1. GaC (space group Fm-3m, cubic), vacancy-mediated C self-diffusion, path: the easiest: ML-r2SCAN on a learned potential's paths migration barrier 1.44 eV
2. amorphous gallium-aluminum-antimony-tellurium (20 at.% Ga, 18 at.% Al, 36 at.% Sb and 26 at.% Te): ML-r2SCAN+rVV10 (remark: a learned potential made the glass) formation energy -0.17 eV/atom
3. Mg3ZnS4 (space group Pm-3m, cubic): ML-HSE06 hybrid DFT electronic permittivity 5.59
4. YbZrZn4(0 0 1) surface (space group Amm2, orthorhombic): ML-r2SCAN meta-GGA surface energy 1.35 J/m²